At the ML-HSE06 hybrid DFT level, La3InRuO9 (space group P3m1) shows an estimated electronic band gap of 1.47 eV.
At the ML-HSE06 with spin-orbit coupling level, Si3InH (space group Pa-3) shows an estimated electronic band gap of 0.86 eV.
According to ML-HSE06 hybrid DFT, Rb3NaAu2P2 (space group Pm, no. 6) has an estimated electronic band gap of 1.38 eV.
According to ML-HSE06 hybrid DFT, CaVS2 (space group P6_3/mmc, no. 194) has an estimated electronic band gap of 2.52 eV.
At the ML-HSE06 hybrid DFT level, RbCeGeSe4 (space group P2_12_12_1, no. 19) shows an estimated electronic band gap of 2.80 eV.
At the ML-HSE06 hybrid DFT level, Pb2NiO5 (space group C2/c, no. 15) shows an estimated electronic band gap of 0.55 eV.
According to ML-HSE06 hybrid DFT, Li3In2BTe6 (space group I-42d, no. 122) has an estimated electronic band gap of 2.24 eV.
According to ML-HSE06 hybrid DFT, CsNa2Sc(PO4)2 (space group C2/m, no. 12) has an estimated electronic band gap of 6.28 eV.
According to ML-HSE06+D3, Ag3CuTeS (space group P4_332, no. 212) has an estimated electronic band gap of 0.77 eV.
At the ML-HSE06 hybrid DFT level, ZrTi4Zn10Ag4Ir5 (space group P4/mmm, no. 123) shows an estimated electronic band gap of 0.00 eV.
According to ML-HSE06+D3, Ta2Ru3Sn2 (space group R3m) has an estimated electronic band gap of 0.89 eV.
According to ML-HSE06 hybrid DFT, Al3IO8 (space group P-1, no. 2) has an estimated electronic band gap of 3.65 eV.
At the ML-HSE06 hybrid DFT level, Ge2Te3 (space group C2/m, no. 12) shows an estimated electronic band gap of 1.22 eV.
According to ML-HSE06 hybrid DFT, Fr2TlTiOF5 (space group I4mm, no. 107) has an estimated electronic band gap of 4.98 eV.
According to ML-HSE06 hybrid DFT, DyAlBr6 (space group P312) (remark: 4f levels left out) has an estimated electronic band gap of 4.63 eV.
At the ML-HSE06 hybrid DFT level, Co2CrGe (space group Ama2, no. 40) shows an estimated electronic band gap of 0.00 eV.
According to ML-HSE06 hybrid DFT, Zr4O (space group R-3) has an estimated electronic band gap of 0.00 eV.
At the ML-GW (G0W0 from r2SCAN) level, GaWN3 (space group Cc, no. 9) shows an estimated electronic band gap of 3.16 eV.
At the ML model of an optimally tuned hybrid level, LiMg2BO4 (space group I-42m) shows an estimated electronic band gap of 8.38 eV.
At the ML-HSE06 hybrid DFT level, Rb2VF4 (space group I4/mmm) shows an estimated electronic band gap of 3.42 eV.
According to ML-HSE06 hybrid DFT, Tl2CaCdF6 (space group P4/mmm, no. 123) has an estimated electronic band gap of 5.24 eV.
According to ML-HSE06 hybrid DFT, ordered Cd0.2Mg0.8Te (space group I-4m2, no. 119) has an estimated electronic band gap of 2.77 eV.
At the ML-DD-r2SCANH level, MgMnV2O8 (space group C2/m, no. 12) shows an estimated electronic band gap of 4.05 eV.
At the ML-HSE06 hybrid DFT level, CoAl8Sn7F40 (space group C2, no. 5) shows an estimated electronic band gap of 4.11 eV.
At the ML-DD-r2SCANH with spin-orbit coupling level, NbAsO4 (space group Pna2_1, no. 33) shows an estimated electronic band gap of 4.50 eV.
At the ML-DD-r2SCANH with spin-orbit coupling level, Ba2LaGaH2O4 (space group P2_12_12_1, no. 19) shows an estimated electronic band gap of 6.23 eV.
According to ML-HSE06 hybrid DFT, C6H6CdN4 (space group P-1) has an estimated electronic band gap of 5.07 eV.
According to ML-HSE06 hybrid DFT, ordered Hg0.5Zn0.5F2 (space group P2/c, no. 13) has an estimated electronic band gap of 3.77 eV.
According to ML-HSE06 hybrid DFT, Sr3ThHgTe5 (space group C2, no. 5) has an estimated electronic band gap of 1.46 eV.
According to ML-HSE06+D3, LiBeSb (space group P6_3mc, no. 186) has an estimated electronic band gap of 1.18 eV.
According to ML-GW (G0W0 from HSE06), hexagonal YH3 (space group P-3c1, no. 165) has an estimated electronic band gap of 0.89 eV.
According to ML-HSE06 hybrid DFT, Ta4SN4O3 (space group Pmn2_1, no. 31) has an estimated electronic band gap of 2.12 eV.